Machine-learning estimates, not calculations

4H-SiC (P63mc), Ca on C's site next to Pd on C's site by ML-predicted HSE -> binding energy of the complex (neutral defects, positive means attraction) 1.78 eV
wurtzite AlN, iron at the aluminum position next to the chromium interstitial by surrogate HSE -> binding energy of the complex (Fe_Al⁻¹ + Crᵢ⁰ ⇌ (Fe_Al–Crᵢ)⁻¹, positive means attraction) 1.05 eV
hexagonal La2O3 (P-3m1), Ga on O's site next to interstitial F by surrogate HSE -> binding energy of the complex (neutral defects, positive means attraction) 3.16 eV
monoclinic HfO2 (P21/c), O on Hf's site next to Te on O's site by surrogate HSE (remark: shallow levels aren't counted) -> (+2/0) charge transition level above the VBM 2.25 eV
monoclinic Ga₂O₃, native gallium interstitial next to a native gallium interstitial by estimated HSE -> binding energy of the complex (Gaᵢ⁺¹ + Gaᵢ⁺¹ + 2 e⁻ ⇌ (Gaᵢ–Gaᵢ)⁰, positive means attraction) 0.69 eV
diamond cubic Si, monovacancy next to the cobalt interstitial by ML-HSE (remark: shallow levels aren't counted) -> (+1/0) charge transition level above the VBM 0.13 eV
ZnO (P6₃mc), migration of the Se_O–v_O pair, wurtzite, charge state 0 by ML-HSE -> migration barrier 2.93 eV
monoclinic ZrO₂ (P2₁/c), boron at the zirconium position next to calcium at the zirconium position by surrogate HSE -> binding energy of the complex (Fermi level at the host's own trapped hole's level, positive means attraction) 1.27 eV